# Values estimated by a neural network

Q: What does ML-DFT-r2SCAN give for intermetallic Hf4TaGa3 in I4/mcm, no. 140?
A: The spin-orbit-corrected cohesive energy E_coh is 5.5 eV atom⁻¹.

Task: estimate the ML-r2SCAN+rVV10 result for IrSe (iridium selenide) in P4/nmm, no. 129.
Answer: Fermi-level spin polarization magnitude 5 %

Q: What does ML-r2SCAN+rVV10 give for Al (111) grown on ScAlN2 (110) [wurtzite (10-10)]?
A: The interface dipole is 1.7 eV.

Task: estimate the ML-DFT-r2SCAN result for Y4As (yttrium arsenide) in Cmmm, no. 65.
Answer: absorptive part of the interband relative permittivity at 1.25 eV 21

Q: What does ML-DFT-r2SCAN give for SrTaAsO in P4/nmm?
A: The unscreened plasma energy of the conduction electrons is 3.2 eV.

Q: What does ML-r2SCAN with HSE06 band edges give for Ge vacancy in GeSi8C9 in P3m1 (in the growth that favours it most) (remark: further charges may be stable)?
A: The formation energy E_f of the defect with charge -1 for a Fermi level at the top of the valence band is 8.4 eV.

Task: estimate the ML-DFT-r2SCAN result for Er5NiPb3 in P63/mcm.
Answer: reflectivity (550 nm) 48 %

Q: What does ML-DFT-r2SCAN give for intermetallic MgPd14Bi in P4/mmm, no. 123?
A: The elastic stiffness constant C11 is 210 GPa.

Task: estimate the ML-r2SCAN + SOC result for Zn15RhO16 (zinc rhodium oxide) in Cm, no. 8.
Answer: k-linear spin-splitting coefficient of the valence band 0.073 eV Å

Task: estimate the ML-DFT-r2SCAN result for intermetallic Mg4In3BiPd8 in P21, no. 4.
Answer: universal anisotropic index 1.3

Task: estimate the ML-DFT-r2SCAN result for V2Ru5InSi2 (vanadium ruthenium indium silicide) in I-4m2, no. 119.
Answer: D(E_F) 0.32 per eV per atom

Q: What does ML-r2SCAN + SOC give for C12H8Br2P2O2 in C2/m, no. 12?
A: The conduction-electron spin splitting is 0 meV.

Q: What does ML-DFT-r2SCAN give for BaSnO2 (barium tin oxide) in P21/c, no. 14?
A: The I_IR of the strongest band is 670 km/mol.

Task: estimate the ML-DFT-r2SCAN result for intermetallic MgPdCu4 in C2/m, no. 12.
Answer: plasmonic FOM (−Re ε/Im ε) at 633 nm 1.1

Task: estimate the ML-DFT-r2SCAN result for CaAg2ZrF8 (calcium silver zirconium fluoride) in I-4, no. 82.
Answer: c_V(298 K) 0.53 J/g·K

Task: estimate the ML-DFT-r2SCAN result for Sb3O3(BO3) in P21, no. 4.
Answer: largest thin-film piezoelectric coefficient e_31,f 0.4 C/m2